Approximate values from a learned model for known or invented materials (not first-principles results).

formula, symmetry, case, functional, remark, result
a-Sn0.19As0.04Sb0.22Se0.55, -, -, ML-r2SCAN with HSE06's shift, a learned potential made the glass; this method failed a lab check, estimated Tauc gap 1.0 eV
RbCeO3, P-1, -, ML-DFT-r2SCAN, -, bulk modulus B_0 50 GPa
"amorphous silicon lanthanum oxynitride (La/(Si+La) = 0.14, N/(N+O) = 0.26)", -, -, ML-DFT-r2SCAN, a learned potential made the glass, static relative permittivity 8
Zr, P6_3/mmc, isolated Ir solute atom, ML-DFT-r2SCAN, -, impurity solution energy relative to its pure element -0.6 eV
GaPt2, Pnma, -, ML-DFT-r2SCAN, -, electron-phonon resistivity at 300 K 26 micro-ohm cm
a-B0.5Ti0.5O1.5N0.17/1L WS2 interface, -, -, ML-r2SCAN with hybrid band edges, a learned potential made the glass; this method failed a lab check, conduction-band offset ΔE_c (B0.5Ti0.5O1.5N0.17 minus WS2) 0.5 eV
Y2CuGe2IrSe6, P-1, point defect V(Se), ML-r2SCAN with HSE06 band edges, further charges may be stable, (-1/0) CTL above the VBM 0.9 eV
RbK2CeCl6, P21/c, -, ML-r2SCAN+rVV10, -, ΔH_f -2.5 eV atom⁻¹
Zn2Te4InSn, R-3m, "neutral point defect V(In), In-rich limit", ML-DFT-r2SCAN, -, E_f 0.7 eV
BaZn2, P6/mmm, (10-11) surface, ML-DFT-r2SCAN, -, work function 2.7 eV
a-Ge0.3Si0.14As0.21S0.35, -, -, ML-r2SCAN with HSE06's shift, a learned potential made the glass; this method failed a lab check, estimated Tauc gap 1.0 eV
Cd0.0625Mg0.9375Te/MgSe0.25Te0.75 on CdTe(001), -, -, ML-HSE06 + SOC, this method failed a lab check, E_v(Cd0.0625Mg0.9375Te) - E_v(MgSe0.25Te0.75) 0.1 eV